Estimated by a model fitted to DFT

{"formula": "Lu (0001) deposited on BaZnO2 (10-10)", "xc": "ML-r2SCAN+rVV10", "remark": "this method failed a lab check: work of separation", "ideal work of separation (W_sep) [J m-2]": 3.5}
{"formula": "ScPd3 (110) deposited on ZnGeAs2 (110)", "xc": "ML-r2SCAN+rVV10", "remark": "this method failed a lab check: work of separation", "ideal work of separation (W_sep) [J m-2]": 2.5}
{"formula": "Fm-3m Cu(110) on Fddd TiGe2(010)", "xc": "ML-r2SCAN+rVV10", "ideal work of separation (W_sep) [J m-2]": 2.4}
{"formula": "Ce (111) deposited on monazite-structured LaPO4 (001)", "xc": "ML-r2SCAN+rVV10", "remark": "this method failed a lab check: a work of adhesion's change between two substrates", "separation work [J m-2]": 1.2}
{"formula": "Fd-3m MgCu2(111) on Pm-3m YZn(111)", "xc": "ML-r2SCAN+rVV10", "ideal work of separation (W_sep) [J m-2]": 3.3}
{"formula": "I4/mmm In(101) on Pm-3m PaIr3(110)", "xc": "ML-r2SCAN+rVV10", "ideal work of separation (W_sep) [J m-2]": 3.6}
{"formula": "P63/mmc Ta4AlC3(0001) on Pm-3m NdCd(111)", "xc": "ML-r2SCAN+rVV10", "ideal work of separation (W_sep) [J m-2]": 3.1}
{"formula": "NbIr (110) deposited on Pt (111)", "xc": "ML-r2SCAN+rVV10", "ideal work of separation (W_sep) [J m-2]": 5.4}
{"formula": "Ca (001) deposited on wolframite-structured InTaO4 (−111)", "xc": "ML-r2SCAN+rVV10", "remark": "this method failed a lab check: a work of adhesion's change between two substrates", "separation work [J m-2]": 2.6}
{"formula": "Pb (111) deposited on LaB6 (111)", "xc": "ML-r2SCAN+rVV10", "ideal work of separation (W_sep) [J m-2]": 0.9}
{"formula": "Pt2B (0001) deposited on Ag2SeO4 (001)", "xc": "ML-r2SCAN+rVV10", "remark": "this method failed a lab check: work of separation", "ideal work of separation (W_sep) [J m-2]": 1.6}
{"formula": "Rh (100) deposited on Ca4Bi2O (001)", "xc": "ML-r2SCAN+rVV10", "remark": "this method failed a lab check: work of separation", "ideal work of separation (W_sep) [J m-2]": 2}
{"formula": "HfSi (210) deposited on Ni (100)", "xc": "ML-r2SCAN+rVV10", "ideal work of separation (W_sep) [J m-2]": 4}
{"formula": "CdAs2 (100) deposited on Te2O5 (10-1)", "xc": "ML-r2SCAN+rVV10", "ideal work of separation (W_sep) [J m-2]": 1.3}
{"formula": "Au (111) deposited on PtSi (011)", "xc": "ML-r2SCAN+rVV10", "ideal work of separation (W_sep) [J m-2]": 2.4}
{"formula": "HfTe2 (0001) deposited on BaS3 (101)", "xc": "ML-r2SCAN+rVV10", "remark": "this method failed a lab check: work of separation", "ideal work of separation (W_sep) [J m-2]": 0.3}